Neural-network predictions for materials that may not exist (not calculations)

Calculations on the dilute limit of P doping in hexagonal Zn (space group P63/mmc, No. 194) with ML-r²SCAN yield a heat of solution from its element of 0.72 eV. With ML-r²SCAN, we obtain for the dilute limit of Sc doping in cubic Mo (space group Im-3m, No. 229) a heat of solution from its element of -0.13 eV. Calculations on the dilute limit of Nb doping in cubic Al (space group Fm-3m, No. 225) with ML-r²SCAN yield a heat of solution from its element of -1.10 eV. With ML-r²SCAN, we obtain for the dilute limit of Zn doping in cubic Mn (space group Fm-3m, No. 225) a heat of solution from its element of -0.20 eV. Calculations on the dilute limit of Ti doping in fcc Pt with ML-r²SCAN yield a heat of solution from its element of -4.15 eV. Calculations on the dilute limit of Sn doping in cubic Ir (space group Fm-3m, No. 225) with ML-r²SCAN yield a heat of solution from its element of 0.57 eV. With ML-r²SCAN, we obtain for the dilute limit of Mn doping in tetragonal Sn (space group I41/amd, No. 141) a heat of solution from its element of 0.54 eV. Calculations on the dilute limit of Mg doping in body-centered cubic Nb with ML-r²SCAN yield a heat of solution from its element of 0.73 eV.